Q: What does ML-r²SCAN+rVV10 give for Ba2MgSn2O7 [P-42_1m]?
A: The volume is 17 Å³/atom.